Output of a DFT surrogate for real and hypothetical materials

Formula & Symmetry & Case & Functional & Energy to exchange two nearby atoms [eV] \\
\hline
AgCa2O2Cl & R-3m & Cl and Ca on each other's sites, charge: 0 & ML-r²SCAN & 5.5 \\
Fe2As3PPbO14 & Cc & P and Pb on each other's sites, charge: 0 & ML-r2SCAN+U & 4.4 \\
MoAs & P-6m2 & As and Mo on each other's sites, charge: 0 & ML-r²SCAN & 5.6 \\
Pd6Ir9Sr5 & Amm2 & Ir and Sr on each other's sites, charge: 0 & ML-r²SCAN & 3.4 \\
Ga3AuSc4 & Pm & Au and Ga on each other's sites, charge: 0 & ML-r²SCAN & 0.1 \\
Cr2Sc2Ba3As2Te5 & I4/mmm & Cr and Sc on each other's sites, charge: 0 & ML-r²SCAN & 1.1 \\
FeCuSb & P4/nmm & Sb and Cu on each other's sites, charge: 0 & ML-r2SCAN+rVV10 & 2.1 \\
ZnMgGe & P4/nmm & Ge and Zn on each other's sites, charge: 0 & ML-r²SCAN & 1.1 \\